These calculated values have been blurred a little, so none is exact.

For the migration barrier along [1 0 1] for interstitial tantalum (Ta_i) diffusion in monoclinic HfO2 (q=+5), the approximate DFT (r2SCAN) value is about 2.16 eV.
Based on approximate DFT (r2SCAN), the migration barrier along [0 0 1] for interstitial gold (Au_i) diffusion in α-quartz SiO2 (q=+1) is estimated at 0.60 eV.
Entry for V_Al-mediated Mg_Al diffusion in zinc blende AlAs (q=-4) (remark: The guest and the vacancy have formal charges of one sign, so they may repel, and be kept together only by the definition; In r2SCAN a form with the empty site further from the guest, or the host further rearranged, lies up to 0.3 eV below the lowest compact form; The r2SCAN search in 216 sites also met a path whose top is at only about 1.5 eV): approximate hybrid DFT (HSE06) migration barrier in all three dimensions = 2.17 eV.
In this work, the migration barrier along [1 0 0] for V_O-mediated N_O diffusion in zircon-type ZrSiO4 (q=+1) (remark: In r2SCAN a form with the empty site further from the guest, or the host further rearranged, lies up to 0.5 eV below the lowest compact form; The r2SCAN search in 96 sites also met a path whose top is at only about 1.8 eV) at the approximate DFT (r2SCAN) level is 1.19 eV.
The value we adopt for the approximate hybrid DFT (HSE06) migration barrier along [0 0 1] of V_O-mediated C_O diffusion in α-quartz SiO2 (q=-2) (remark: The r2SCAN search in the smaller supercell gave a path whose top lies 0.4 eV above this path's highest saddle in that same cell; In r2SCAN a form with the empty site further from the guest, or the host further rearranged, lies up to 0.8 eV below the lowest compact form; The r2SCAN search in 72 sites also met a path whose top is at only about 4.2 eV; The lowest form's or the saddle's largest moves, in the smaller cell and then in HSE06, add up to over 0.8 Å, so HSE06's value is less sure) is 4.65 eV.
For V_Si-mediated Ga_Si diffusion in 4H-SiC (q=-1, unpaired electrons: 2), the E_mig within the (0 0 1) plane expected from approximate DFT (r2SCAN) is 4.7 eV.
The short answer is that the approximate hybrid DFT (HSE06) migration barrier along [0 0 1] for interstitial bromine (Br_i) diffusion in α-quartz GeO2 (q=-1) is about 0.2 eV.
The E_mig within the (0 0 1) plane obtained with approximate hybrid DFT (HSE06) for interstitial nitrogen (N_i) diffusion in bulk 2H-MoS2 (q=0, unpaired electrons: 1) is 2.22 eV.
Method: approximate DFT (r2SCAN); property: migration barrier along [0 1 0]; structure: B migration by the interstitial mechanism in YF3 (Pnma, orthorhombic, charge +3); value: 1.03 eV.
